Estimates only: a machine-learned model predicted what each named method would give, and no value below is a calculation or measurement. Some random noise has been added.

Q: What is the ML-estimated HSE06 binding energy (separated minus paired, all defects neutral) for La at a site normally held by Ga paired with B at an interstitial site at nearest-neighbour distance in GaN? A: 1.1 eV.
The ML-estimated HSE06 value of the pair stabilization energy (energy saved by combining two neutral defects into a neutral complex) for a complex of Cr at an interstitial site and Sb occupying one O site at nearest-neighbour separation in bixbyite Sc2O3 is about 2.65 eV.
At the ML-estimated r2SCAN level, the bulk-to-interface segregation energy for Be at a site normally held by Ge at the boundary between Ge(111) and a film of Yb (fcc) (remark: an idealized interface) is -1.03 eV.
Based on ML-estimated HSE06, the pair dissociation energy (energy needed to split the neutral pair into isolated neutral defects) for the 1NN complex of the Zn interstitial with interstitial Au in Al2O3 (C2/m) is estimated at 1.6 eV.
Evaluating the capture energy (drop in energy on adding one neutral interstitial to the neutral cluster) for the SV complex in Si after capturing the Zr interstitial with ML-estimated HSE06 gives 2.5 eV.
The interfacial work of separation (both surfaces relaxed, impurity retained by the one that binds it more strongly) that ML-estimated r2SCAN assigns to the interface between Pd(001) and HfO2(-111) (baddeleyite structure) containing 0.83 ML of C (remark: not checked against measurements) is 0.22 J/m2.
Result for the 1NN complex of Pt at a site normally held by Si with the B interstitial in Si (Fd-3m) (remark: all defects neutral), ML-estimated HSE06 level, pairwise binding energy: about 1.6 eV.
The value we adopt for the ML-estimated r2SCAN interface segregation energy of the Pt_i defect where Gd3Si5 meets Ge(111) (remark: an idealized interface) is -4.4 eV.
